- K2W3O9 (P-3m1): ML-r²SCAN G-modulus 136 GPa
- V2Ni5Ru (Pbam): ML-r²SCAN G-modulus 110 GPa
- Li4CrTaO6 (C2): ML-r2SCAN+U G-modulus 76 GPa
- YW2Cu3 (P4/mmm): ML-r²SCAN G-modulus 60 GPa
- Sr2BiInS5 (Pnma): ML-r2SCAN+rVV10 G-modulus 25 GPa
- Na2CeCdSe4 (P2/m): ML-r2SCAN+rVV10 G-modulus 22 GPa
- BaTh12Mg7 (Pm-3m): ML-r²SCAN G-modulus 26 GPa
- HgFeCl4 (R-3m): ML-r2SCAN+U+rVV10 G-modulus 9 GPa
- La2Ir7Al12 (P-6): ML-r²SCAN G-modulus 54 GPa
- MnSbRu (Pmc21): ML-r²SCAN G-modulus 55 GPa
- Cs2AuVSe4 (Fddd): ML-r2SCAN+rVV10 G-modulus 8 GPa
- Ba16La3InAs4O16 (I4/m): ML-r2SCAN+rVV10 G-modulus 33 GPa
- Ti3Pt5 (P41212): ML-PBEsol G-modulus 82 GPa
- Sr2AgAuTe2 (P-6m2): ML-r2SCAN+rVV10 G-modulus 21 GPa
- Na2Ti3Cu2Se7S (Pm): ML-r²SCAN G-modulus 21 GPa
- Pd8ReSe15 (P1): ML-r2SCAN+rVV10 G-modulus 19 GPa
- Y2ScZnO (P4/mmm): ML-r²SCAN G-modulus 62 GPa
- NpH3 (Cmc21): ML-r²SCAN G-modulus 47 GPa
- HoRhMg (Pnma): ML-r²SCAN G-modulus 31 GPa
- Ti2CuFeO6 (R3): ML-r2SCAN+U+rVV10 G-modulus 57 GPa
- Na2CuSi4O10 (P-1): ML-r2SCAN+U G-modulus 35 GPa
- Sc3Cr4F8 (Fm-3m): ML-r²SCAN G-modulus 30 GPa
- Ca4AsBr5 (Cmmm): ML-r²SCAN G-modulus 16 GPa
- Rh3CuGa2 (P-3m1): ML-r²SCAN G-modulus 88 GPa
- C10H11BrO (P21): ML-r2SCAN+rVV10 G-modulus 5 GPa
- LaCoCuGa2 (P4/nmm): ML-r²SCAN G-modulus 38 GPa
- Ga6(BS3)5F3 (P63/m): ML-r²SCAN G-modulus 21 GPa
- Sc2InSe (Cmcm): ML-r2SCAN+rVV10 G-modulus 44 GPa
- K3AlO3 (Immm): ML-r²SCAN G-modulus 19 GPa
- La3Bi2Te (C2/m): ML-r²SCAN G-modulus 30 GPa
- C18H14PdN8 (P-1): ML-r2SCAN+rVV10 G-modulus 5 GPa
- Fr2Na3Br5 (C2/m): ML-r²SCAN G-modulus 8 GPa